Surrogate-model predictions

We ran estimated r2SCAN+rVV10 on P63/mmc NiSb(10-11) on P-3m1 CaMg2As2(0001) (remark: this method failed a lab check: work of separation) and found that its interface separation energy is 1.47 J/m2. When gold(111)/tetragonal germanium dioxide (101) is calculated with estimated r2SCAN+rVV10 (remark: this method failed a lab check: work of separation), the interface separation energy is 0.74 J/m2. When Ru5Si3(100)/AgScSe2(10-12) is calculated with estimated r2SCAN+rVV10 (remark: this method failed a lab check: work of separation), the interface separation energy is 2.41 J/m2. We ran estimated r2SCAN+rVV10 on scandium diboride (10-11)/zinc-blende boron nitride (110) (remark: this method failed a lab check: work of separation) and found that its interface separation energy is 1.59 J/m2. We ran estimated r2SCAN+rVV10 on niobium monoxide (100)/hafnium carbide (100) and found that its interface separation energy is 2.87 J/m2. When LaZn(111)/V6C5(0001) is calculated with estimated r2SCAN+rVV10, the interface separation energy is 3.25 J/m2. We ran estimated r2SCAN+rVV10 on CoSn(0001)/indium antimonide (110) (remark: this method failed a lab check: work of separation) and found that its interface separation energy is 2.09 J/m2. When the lanthanum(111)–sodium chloride (110) interface is calculated with estimated r2SCAN+rVV10 (remark: this method failed a lab check: a work of adhesion's change between two substrates), the work of interfacial separation per unit area is 0.71 J/m2. When VNi3(101)/Co2AlSi2(0001) is calculated with estimated r2SCAN+rVV10, the interface separation energy is 4.54 J/m2. We ran estimated r2SCAN+rVV10 on LaRu2(111)/rhombohedral lanthanum aluminate (0001) (remark: this method failed a lab check: work of separation) and found that its interface separation energy is 1.85 J/m2. When yttrium monosilicide (010)/potassium magnesium hydride (110) is calculated with estimated r2SCAN+rVV10 (remark: this method failed a lab check: work of separation), the interface separation energy is 0.89 J/m2. When Pm(0001)/cesium hexafluorogermanate (111) is calculated with estimated r2SCAN+rVV10 (remark: this method failed a lab check: work of separation), the interface separation energy is 0.67 J/m2. When Pm-3m LaMg(110) on P-6m2 WC(10-10) is calculated with estimated r2SCAN+rVV10, the interface separation energy is 3.58 J/m2. We ran estimated r2SCAN+rVV10 on LaMg3(100)/Ni3Sn4(20-1) and found that its interface separation energy is 2.37 J/m2. When P4/mmm FePt(100) on P-62m TaN(10-11) is calculated with estimated r2SCAN+rVV10, the interface separation energy is 3.38 J/m2. When hafnium oxide (010) [Pbca]/Zr3GeO8(001) is calculated with estimated r2SCAN+rVV10, the interface separation energy is 3.38 J/m2. We ran estimated r2SCAN+rVV10 on indium(110)/dicobalt boride (110) and found that its interface separation energy is 3.21 J/m2. We ran estimated r2SCAN+rVV10 on lutetium(10-10)/Ba4As2O(001) (remark: this method failed a lab check: work of separation) and found that its interface separation energy is 1.23 J/m2. We ran estimated r2SCAN+rVV10 on Fd-3m ScNi2(111) on P6/mmm MgB2(10-11) and found that its interface separation energy is 3.75 J/m2. We ran estimated r2SCAN+rVV10 on HfRu(111)/nickel monoboride (111) and found that its interface separation energy is 4.34 J/m2. When niobium monoboride (001)/neodymium monoselenide (100) is calculated with estimated r2SCAN+rVV10, the interface separation energy is 2.31 J/m2. We ran estimated r2SCAN+rVV10 on titanium trialuminide (101)/strontium bromide (100) (remark: this method failed a lab check: work of separation) and found that its interface separation energy is 0.64 J/m2. We ran estimated r2SCAN+rVV10 on zinc indium telluride (100)/aluminum phosphide (100) and found that its interface separation energy is 1.44 J/m2. We ran estimated r2SCAN+rVV10 on hexagonal cobalt(0001)/InGaSb2(100) [zincblende (110)] (remark: this method failed a lab check: work of separation) and found that its interface separation energy is 1.95 J/m2. We ran estimated r2SCAN+rVV10 on PtIn2(110)/cadmium(10-11) and found that its interface separation energy is 1.62 J/m2. We ran estimated r2SCAN+rVV10 on platinum dioxide (110)/calcium cyanamide (01-12) and found that its interface separation energy is 1.22 J/m2. We ran estimated r2SCAN+rVV10 on ThNiSn(110)/tin diselenide (0001) and found that its interface separation energy is 2.14 J/m2. We ran estimated r2SCAN+rVV10 on beryllium(10-10)/zinc metavanadate (10-1) (remark: this method failed a lab check: work of separation) and found that its interface separation energy is 2.11 J/m2. We ran estimated r2SCAN+rVV10 on rhodium(110)/chromium tetraboride (101) and found that its interface separation energy is 4.15 J/m2. We ran estimated r2SCAN+rVV10 on Pm-3m MgPd(100) on P63/mmc CuS(0001) and found that its interface separation energy is 2.16 J/m2. When P63mc MoN(10-10) on Pm-3m PdCu3(100) is calculated with estimated r2SCAN+rVV10, the interface separation energy is 3.06 J/m2. When Nb3Te(111)/zinc monoantimonide (001) is calculated with estimated r2SCAN+rVV10 (remark: this method failed a lab check: work of separation), the interface separation energy is 2.44 J/m2.